Q: What does ML-r2SCAN meta-GGA give for Ag3Ca3Cu15Si5Sm2 [Ibam]?
A: The 700–1350 nm absorption cross section per volume of a sphere in water in the small-particle limit is 5.0 μm²/μm³.